Machine-learning estimates, not calculations

4H-SiC, complex of P at a C site and a vacant C site; ML-estimated HSE06 (remark: shallow levels aren't counted); CBM-referenced depth of ε(0/-1): 0.91 eV